Machine-learning estimates, not calculations

estimated r2SCAN meta-GGA gives La migration by the interstitial mechanism in BAs in F-43m (zinc-blende, charge +3) a migration barrier of 2.39 eV.
ML-HSE06 hybrid DFT predicts that Te on O's site next to interstitial Cu in monoclinic HfO2 in P21/c has a binding energy (positive if they attract) (Te_O(0) + Cu_i(-1) → Te_O–Cu_i(-1)) of 1.04 eV.
ML-estimated HSE06 hybrid DFT predicts that O on Ga's site next to Zn on Ga's site in beta-Ga2O3 in C2/m (remark: shallow levels aren't counted) has a transition level above valence band (-1/-2) of 3.31 eV.
estimated HSE06 hybrid DFT predicts that Ge on Si's site next to interstitial H in 4H-SiC in P63mc (remark: shallow levels aren't counted) has a transition level above valence band (+1/-1) of 1.85 eV.
ML-estimated HSE06 hybrid DFT gives the complex formed by an Y atom occupying a Mo lattice site and a Zr atom occupying a Mo lattice site (YMo–ZrMo) in 2H-MoS2 in P6_3/mmc a binding energy (positive if they attract) (Y_Mo(-1) + Zr_Mo(-2) + 2 h⁺ → Y_Mo–Zr_Mo(-1)) of 0.13 eV.
ML-estimated r2SCAN meta-GGA gives Mg migration by the vacancy mechanism in Si in Fd-3m (diamond-cubic, on Si's site, paired with a vacancy of Si, charge -4) a migration barrier of 2.01 eV.
ML-predicted HSE06 hybrid DFT predicts that the complex formed by a C atom occupying an O lattice site and a Zr atom occupying a Sc lattice site (CO–ZrSc) in C-type Sc2O3 (remark: shallow levels aren't counted) has a transition level below conduction band (+1/0) of 2.81 eV.
ML-predicted HSE06 hybrid DFT predicts that the complex formed by Be in an interstitial position and Co in an interstitial position (Be_i–Co_i) in rutile GeO2 in P4_2/mnm has a binding energy (positive if they attract) (Fermi level at mid-gap) of -0.93 eV.
ML-r2SCAN meta-GGA gives diffusion of Ni-site Sc via Ni vacancies in NiSi2 in Fm-3m (fluorite-type) a migration barrier of 3.39 eV.
ML-HSE06 hybrid DFT predicts that the complex formed by a P atom occupying an In lattice site and an In-site vacancy (PIn–VIn) in bixbyite In2O3 in Ia-3 (remark: shallow levels aren't counted) has a transition level above valence band (+3/+2) of 0.33 eV.
ML-estimated HSE06 hybrid DFT gives Au hopping between interstitial positions in HfSiO4 in I4_1/amd (zircon-type, q=0) a migration barrier of 0.33 eV.
estimated HSE06 hybrid DFT gives C on La's site next to Cu on La's site in rhombohedral LaAlO3 in R-3c a binding energy (positive if they attract) (C_La(+1) + Cu_La(-2) → C_La–Cu_La(-1)) of 1.07 eV.
ML-predicted HSE06 hybrid DFT predicts that the complex formed by an Al atom occupying a Ga lattice site and a Zn atom occupying a Ga lattice site (AlGa–ZnGa) in cubic GaAs has a binding energy (positive if they attract) (Al_Ga(0) + Zn_Ga(-1) → Al_Ga–Zn_Ga(-1)) of 0 eV.
ML-HSE06 hybrid DFT predicts that Hf hopping between interstitial positions in TaLiO3 in R3c (rhombohedral, q=+4) has a migration barrier of 3.48 eV.
estimated HSE06 hybrid DFT gives the complex formed by an Al atom occupying a Ga lattice site and an Y atom occupying an In lattice site (AlGa–YIn) in CuAu-type In0.5Ga0.5As (long-range-ordered alloy) a binding energy (positive if they attract) (Al_Ga(0) + Y_In(0) → Al_Ga–Y_In(0)) of -0.06 eV.
ML-estimated HSE06 hybrid DFT predicts that the complex formed by a P atom occupying an O lattice site and a P atom occupying an O lattice site (PO–PO) in cubic Y2O3 has a binding energy (positive if they attract) (P_O(+3) + P_O(+3) → P_O–P_O(+6)) of 1.11 eV.